Properties predicted by machine learning (not simulated directly).

Q: What does ML-r²SCAN give for a Ti$_{3}$Tl/zirconia stack (remark: a learned potential made the glass)?
A: The unrelaxed W$_{ad}$ is 2.99 J m-2.

Task: estimate the ML-r²SCAN result for Sr$_{5}$AuZn$_{4}$ (No. 123).
Answer: shear modulus μ 18.8 GPa

Task: estimate the ML-r²SCAN result for the a-SiO$_{2}$/a-HfO$_{2}$ heterostructure with a ternary oxide interlayer of 75 cation% Ag and 25 cation% In (remark: a learned potential made the glass; this method failed a lab check; the HfO2 is largely crystalline).
Answer: change in threshold voltage -0.812 V

Task: estimate the ML model of a dielectric-dependent hybrid+SOC result for the junction between Sr$_{0.5}$Pb$_{0.5}$TiO$_{3}$ and LaAl$_{0.25}$Sc$_{0.75}$O$_{3}$ (substrate: K$_{0.5}$Ag$_{0.5}$NbO$_{3}$(001)) (remark: this method failed a lab check).
Answer: conduction band discontinuity ΔE$_{c}$ (positive if higher in LaAl$_{0.25}$Sc$_{0.75}$O$_{3}$) 2.74 eV

Task: estimate the ML-r²SCAN with HSE06's shift result for amorphous Al42Hf36B22 oxynitride with 50% N (remark: a learned potential made the glass; this method failed a lab check).
Answer: estimated E$_{Tauc}$ 3.87 eV

Q: What does ML-r²SCAN+rVV10 give for Ba2Sr4Fe3Ru2 (I4/mmm)?
A: The estimated bandgap is 0.00 eV.

Task: estimate the ML-r²SCAN result for Zr$_{6}$NbAl$_{3}$Rh$_{6}$(111) (No. 10).
Answer: work function 3.87 eV

Task: estimate the ML-r²SCAN with hybrid band edges result for amorphous Ge0.9Hf0.1O2 on SiGe3 (remark: a learned potential made the glass; this method failed a lab check).
Answer: electron injection barrier 1.22 eV